Surrogate-model predictions

surrogate HSE06 gives a nearest-neighbor pair of a Zr_Si substitution and substitutional Si on the O sublattice in α-quartz SiO2 (remark: shallow levels aren't counted) an energy of the 0/-1 transition above the valence band top of 4.86 eV. ML-HSE06 predicts that Se on O's site next to interstitial H in monoclinic HfO2 in P21/c (remark: shallow levels aren't counted) has a transition level above valence band (+7/+5) of 0.56 eV. ML-predicted HSE06 gives Mg on Zr's site next to Nb on Zr's site in monoclinic ZrO2 (remark: shallow levels aren't counted) a +2/+1 thermodynamic level (from VBM) of 0.51 eV. ML-HSE06 predicts that a single Sc atom replacing C immediately neighbouring one Al atom in place of a host Si atom in 4H-SiC (remark: shallow levels aren't counted) has a 0/-1 level, VBM-referenced of 1.83 eV. estimated HSE06 gives substitutional beryllium on the boron sublattice paired with zirconium in place of one boron atom in bulk hexagonal BN (remark: shallow levels aren't counted) a position of the 0/-1 level above the VBM of 4.64 eV. ML-predicted HSE06 gives a nearest-neighbor pair of Sn substituting for Si and Hf at a Si site in β-Si3N4 (remark: shallow levels aren't counted) a location of ε(0/-2) above the valence band edge of 3.99 eV. surrogate HSE06 gives the Ga_N-Cu_i complex in wurtzite GaN in P63mc (remark: shallow levels aren't counted) a transition level above valence band (+1/0) of 1.86 eV. ML-HSE06 gives a nearest-neighbor pair of interstitial Li and a Hf vacancy in Hf0.5Zr0.5O2 in hafnia's polar orthorhombic form, with Hf and Zr in alternate (001) planes (remark: shallow levels aren't counted) a location of ε(+1/0) above the valence band edge of 1.36 eV. surrogate HSE06 predicts that one Na atom in an interstitial position with the Cr_i defect as its nearest neighbour in silicon (remark: shallow levels aren't counted) has a location of ε(+2/+1) above the valence band edge of 0.66 eV. ML-predicted HSE06 gives Zn on Mo's site next to interstitial N in bulk 2H-MoS2 (remark: shallow levels aren't counted) a 0/-1 level, VBM-referenced of 0.4 eV. ML-estimated HSE06 predicts that one O atom in an interstitial position paired with one Ti atom in place of a host La atom at nearest-neighbour distance in hexagonal La2O3 (remark: shallow levels aren't counted) has a +1/-1 charge-state transition energy above the VBM of 1.85 eV. ML-HSE06 predicts that a nearest-neighbor pair of S substituting for O and As on the O site in zircon (ZrSiO4) (remark: shallow levels aren't counted) has a transition level above valence band (+5/+3) of 1.1 eV.